Learned estimates of DFT results for materials that may not exist.

PrOI(001) (P4/nmm) with a Sr2Ge(001) (Pnma) overlayer, fit 2 / ML-r²SCAN+rVV10 with HSE06 band edges (remark: 4f levels left out) / valence band offset (Sr2Ge relative to PrOI) 3.73 eV
TiHf5N6 (131) (C2/m) / ML-DFT-r2SCAN / work function 2.14 eV
melt-quenched amorphous S-Bi-Te-Ga (37 at.% Bi, 9 at.% Te and 7 at.% Ga, balance S) / ML-r²SCAN+D3 (remark: a learned potential made the glass) / formation energy -0.37 eV/atom
Fe3W/amorphous ZrO2 / ML-DFT-r2SCAN (remark: a learned potential made the glass; this method failed a lab check) / metal gate effective work function 4.24 eV